Within ML-DFT-r2SCAN, Sc4PdCu2Mg [R-3m, No. 166] is found to have a bulk elastic modulus of 85 GPa.